junction between KTaO3 and Ba0.5Sr0.5Sn0.25Ti0.75O3, pseudomorphic on NdGaO3(001)
functional: an ML model of a dielectric-dependent hybrid + SOC
remark: this method failed a lab check
conduction band lineup (second layer measured from the first layer): 0.1 eV

junction between SrHf0.5Ti0.5O3 and K0.5Ag0.5Ta0.75Sb0.25O3, pseudomorphic on SrZr0.5Hf0.5O3(001)
functional: an ML model of a dielectric-dependent hybrid + SOC
remark: this method failed a lab check
conduction band lineup (second layer measured from the first layer): -0.7 eV

junction between LaAlO3 and BiAl0.75Sc0.25O3, pseudomorphic on KTaO3(001)
functional: an ML model of a dielectric-dependent hybrid + SOC
remark: this method failed a lab check
conduction band lineup (second layer measured from the first layer): -1.5 eV

junction between PbZr0.25Ti0.75O3 and SrHfO3, pseudomorphic on Sr0.5Ca0.5HfO3(001)
functional: an ML model of a dielectric-dependent hybrid + SOC
remark: this method failed a lab check
conduction band lineup (second layer measured from the first layer): 2.6 eV